Surrogate-model predictions for known or invented materials (not simulated directly):

* Pca21 PtGeSe(010) on P-4m2 CdZnTe2(001) [zincblende (100)]: ML-r²SCAN+rVV10 with HSE06 band edges VBO (PtGeSe relative to CdZnTe₂) -0.18 eV
* GeTe (110) (Fm3̄m) on top of OsAs₂ (010) (Pnnm): ML-r²SCAN+rVV10 with HSE06 band edges VBO (GeTe relative to OsAs₂) 1.10 eV
* Ag₂BaGeS₄ (110) (I4̄2m) on top of Zn₃Mo₂O₉ (001) (P2₁/m): ML-r²SCAN+rVV10 with HSE06 band edges VBO (Ag₂BaGeS₄ relative to Zn₃Mo₂O₉) 2.55 eV
* GdNbO₄ (110) (C2/c) on top of YPtSb (110) (F4̄3m): ML-r²SCAN+rVV10 with HSE06 band edges (remark: 4f levels left out) VBO (GdNbO₄ relative to YPtSb) -4.35 eV
* Cc Cu2SnS3(010) on F-43m GaAs(111)B, fit 2: ML-r²SCAN+rVV10 with HSE06 band edges VBO (Cu₂SnS₃ relative to GaAs) -0.15 eV
* Pr₂O₂S (0001) (P3̄m1) on top of CeO₂ (111) (Fm3̄m), lattice match 2: ML-r²SCAN+rVV10 with HSE06 band edges (remark: 4f levels left out) VBO (Pr₂O₂S relative to CeO₂) 0.95 eV
* RbH (100) (Fm3̄m) on top of GaSb (110) (F4̄3m): ML-r²SCAN+rVV10 with HSE06 band edges VBO (RbH relative to GaSb) -0.58 eV
* CaMg₂N₂ (0001) (P3̄m1) on top of CdGeAs₂ (100) (I4̄2d): ML-r²SCAN+rVV10 with HSE06 band edges VBO (CaMg₂N₂ relative to CdGeAs₂) -0.67 eV